Machine-learning estimates, not calculations

{"formula": "Fm-3m TiC(100) on P63/mmc K3Sb(0001)", "xc": "ML-estimated r²SCAN+rVV10", "remark": "this method failed a lab check: work of separation", "interface separation energy [J m-2]": 0.46}
{"formula": "tetragonal Hf2Si(001) deposited on cubic OsSi(100)", "xc": "ML-estimated r²SCAN+rVV10", "remark": "this method failed a lab check: work of separation", "interface separation energy [J m-2]": 5.55}
{"formula": "Os(0001) on CoSi(001) (FeSi structure)", "xc": "ML-estimated r²SCAN+rVV10", "remark": "this method has passed no lab check, and failed one on pairs that react", "work of interfacial separation per unit area [J m-2]": 4.27}
{"formula": "hexagonal CuS(0001) deposited on monoclinic Y2GeO5(20-1)", "xc": "ML-estimated r²SCAN+rVV10", "remark": "this method failed a lab check: work of separation", "interface separation energy [J m-2]": 0.73}
{"formula": "Pm-3m Ba3SnO(110) on P63/mmc Ru(10-11)", "xc": "ML-estimated r²SCAN+rVV10", "interface separation energy [J m-2]": 1.92}
{"formula": "hexagonal Ti2GaC(0001) deposited on tetragonal CuGaS2(101)", "xc": "ML-estimated r²SCAN+rVV10", "remark": "this method failed a lab check: work of separation", "interface separation energy [J m-2]": 3.27}
{"formula": "Pm-3m BaZrO3(110) on Pm-3m Ca3SnO(110)", "xc": "ML-estimated r²SCAN+rVV10", "interface separation energy [J m-2]": 0.84}
{"formula": "cubic NiMnSb(110) deposited on cubic Cu3NbSe4(110)", "xc": "ML-estimated r²SCAN+rVV10", "remark": "this method failed a lab check: work of separation", "interface separation energy [J m-2]": 1.29}
{"formula": "cubic TiRe(110) deposited on hexagonal BeO(11-20)", "xc": "ML-estimated r²SCAN+rVV10", "remark": "this method failed a lab check: work of separation", "interface separation energy [J m-2]": 1.33}
{"formula": "Fd-3m LuRh2(100) on Cmcm Gd3NbO7(010)", "xc": "ML-estimated r²SCAN+rVV10", "remark": "this method failed a lab check: work of separation", "interface separation energy [J m-2]": 2.13}
{"formula": "cubic V3Si(111) deposited on cubic Na2O(111)", "xc": "ML-estimated r²SCAN+rVV10", "remark": "this method failed a lab check: work of separation", "interface separation energy [J m-2]": 1.89}
{"formula": "orthorhombic Ca3GeO(121) deposited on cubic Cu3TaS4(110)", "xc": "ML-estimated r²SCAN+rVV10", "interface separation energy [J m-2]": 1.47}